ZnPd6Pt (space group I4/mmm) | ML-r²SCAN | shear modulus 55 GPa
V3Pd on AlN(0001) | ML-r2SCAN with HSE06 band edges (remark: this method failed a lab check) | electron barrier 2.59 eV
Fm-3m Fe3Si(111) on Fd-3m C(111) | ML-r2SCAN+rVV10 (remark: this method failed a lab check) | work of separation 5.36 J/m²
Ga4GeAs2Se (space group I-42m) | ML-r²SCAN | electronic permittivity by r2SCAN 12.0
NaCu2Ni2CrV4O16 (space group No. 12) | ML-r²SCAN | shear modulus 52 GPa
Ge11Ir2Au2S22 (space group No. 33), Sb replacing Ge | ML-r2SCAN+rVV10 with HSE06 band edges (remark: further charges may be stable) | transition level above valence band (0/-1) 1.24 eV
Pd2TiGe (space group No. 63) | ML-r²SCAN | plasma frequency 3.31 eV
glassy Te52S25Y23 | ML-r2SCAN+rVV10 (remark: a learned potential made the glass) | density 5.13 g/cm³